Surrogate-model predictions

ML-estimated r2SCAN+rVV10 gives cation-ordered rock-salt Li₃NbO₄(110)/cubic CdSe(110) an interface separation energy of 0.49 J/m^2.
ML-estimated r2SCAN+rVV10 gives P63/mmc Ru2B3(10-10) on P6/mmm TiB2(10-12) an interface separation energy of 4.93 J/m^2.
ML-estimated r2SCAN+rVV10 gives tetragonal HfH₂(112)/orthorhombic KAuO₂(011) (remark: this method failed a lab check: work of separation) an interface separation energy of 2.18 J/m^2.
ML-estimated r2SCAN+rVV10 gives rhombohedral Ti₈C₅(011̄2)/cubic Fe₃O₄(100) an interface separation energy of 4.71 J/m^2.
ML-estimated r2SCAN+rVV10 gives P42/mnm IrO2(101) on P4/mmm FePd(001) an interface separation energy of 5 J/m^2.
ML-estimated r2SCAN+rVV10 gives tetragonal K₂PdCl₄(001)/tetragonal BaS₃(001) an interface separation energy of 0.21 J/m^2.
ML-estimated r2SCAN+rVV10 predicts that Fm-3m LaTe(100) on Fm-3m PbS(100) (remark: this method failed a lab check: work of separation) has an interface separation energy of 0.97 J/m^2.
ML-estimated r2SCAN+rVV10 predicts that hexagonal NbSi₂(101̄0)/tetragonal CuInSe₂(110) (remark: this method failed a lab check: work of separation) has an interface separation energy of 1.5 J/m^2.